Estimates, from a fitted model

Columns: ML-estimated E_g [electron volts]; ML-estimated volume modulus [gigapascals]; ML-estimated static dielectric constant; ML-estimated room-temperature thermal conductivity [W/m·K]; ML-estimated formation energy [eV/atom]
Al₂Sr₃N₄ 2.95 100 17 2.70 -1.22
Ba₂Sm₀.₈Gd₀.₂OsO₆ 1.35 140 23 2.14 -2.75
KSi₂As₃ 1.34 29 12 4.74 -0.36
Ag1.97Ba0.03MgInF7 4.11 66 7.9 1.31 -2.47
Na₇PAg₂S₆ 2.85 29 9 0.75 -0.98
ZrRb₂Br₆ 3.41 13 9 0.58 -1.91
Sn0.8Mg0.2S 1.34 38 32 0.89 -0.69
La₁.₂₅In₀.₇₅GaN₃ [C2/c] 2.27 140 25 3.70 -0.92
InAl₆SbAs₆ 1.80 69 11 8.1 -0.50
MoSn₂Cd₂P₆ 0.69 70 21 2.66 -0.19
AgCsSe 1.72 21 9 0.59 -0.83
Ba₀.₃₅NaZn₀.₆₅F₃ 7.34 56 11 1.61 -3.13
AgCdS3 [R-3] 1.89 58 15 1.00 -0.35
Sr₀.₂₄Ca₃.₇₆SiAs₄ 1.33 50 16 1.48 -1.10
SnBaSb₂Se₆ 1.12 28 30 0.53 -0.72
GaSbH₉Si₃Cl₃ 4.40 10 5.9 1.54 -0.33